Every entry in this file is a machine-learned estimate of what the listed functional would return, not a calculated or measured result. Some random noise has been added.

Within ML-predicted HSE06, the defect-defect binding energy for the 1NN complex of one Cl atom in an interstitial position with a substitutional Sr atom in silicon (remark: all defects neutral) comes to 2.3 eV.
In the ML-predicted HSE06 description of the Ga-on-N substitution as a nearest neighbour of Mn on the Si sublattice in orthorhombic Si2N2O, the neutral binding energy (referenced to the two isolated neutral defects, positive if pairing is favoured) is about 2.8 eV.
Note on the Ga2S2V cluster in silicon (remark: all defects neutral): overall binding energy with ML-predicted HSE06 is about 8.0 eV.
The binding energy (neutral pair relative to its separate neutral parts, positive if bound) for zinc-blende ZnSe containing the Au_Zn substitutional defect and the Be-on-Zn substitution as nearest neighbours, according to ML-predicted HSE06, is 0.8 eV.
The table lists the ML-predicted r2SCAN interfacial work of separation (both surfaces relaxed, impurity retained by the one that binds it more strongly) for an overlayer of Rh(001) on zircon-type ScPO4(100) with 7.0e14 atoms/cm² of O at the buried interface (remark: not checked against measurements) as 0.5 J/m2.
The ML-predicted r2SCAN best-site segregation energy for Bi on a host lattice site at the junction of amorphous Al2O3 and Si(001) (remark: an idealized interface; a learned potential made the glass) is -0.9 eV.
According to ML-predicted r2SCAN, the best-site segregation energy for the BaSi (relaxed from COD 2311051)/Si(001) heterointerface hosting substitutional Ge on the Si site (remark: an idealized interface) equals 0.0 eV.
The ML-predicted HSE06 defect-defect binding energy for the first-neighbour pair formed by substitutional Mg and a single Mo atom replacing Ge in Ge (remark: all defects neutral) is 1.3 eV.
The ML-predicted HSE06 value of the pair dissociation energy (energy needed to split the neutral pair into isolated neutral defects) for a pair of adjacent defects in germanium comprising interstitial Ag and a single Co interstitial is 0.8 eV.
Estimated separation energy per unit area (after relaxation, impurity kept on the side that minimizes the energy) for ZrO2(-111) (baddeleyite structure) coated with Ir(001), with O impurities at 9.0e14 cm⁻² at the boundary (remark: this method failed a lab check: a work of adhesion's change between two substrates) (ML-predicted r2SCAN+rVV10): about 1.3 J/m2.
In ML-predicted HSE06, the defect-pair binding energy (all species neutral, positive for attraction) associated with Cu on the Si sublattice as a nearest neighbour of W on the Hf sublattice in hafnon, HfSiO4 is about 2.6 eV.
Our ML-predicted r2SCAN estimate of the interfacial segregation energy for an extra N atom between lattice sites at an interface site in the Sn (white tin)/Si(110) stack (remark: an idealized interface) is -0.97 eV.
Property: segregation energy per dopant atom; system: one S atom in an interstitial position at an interface site in the BaSi/Ge(111) stack (remark: an idealized interface); ML-predicted r2SCAN value: -2.9 eV.
We report the ML-predicted r2SCAN best-site segregation energy (interface minus semiconductor interior) for one N atom in place of a host Si atom at the interface that SiGe(001) forms with V3B2 (relaxed from COD 1510850) (remark: an idealized interface) as about -4.3 eV.
Checked the ML-predicted HSE06 trapping energy (energy released when the neutral cluster binds one more neutral interstitial) for one Ti atom in an interstitial position trapped by a single MgV defect in germanium and got about 2.56 eV.
Method: ML-predicted HSE06; property: pair stabilization energy (energy saved by combining two neutral defects into a neutral complex); structure: the Pd_i defect directly beside Si at a site normally held by O in quartz-type GeO2; value: 4.21 eV.
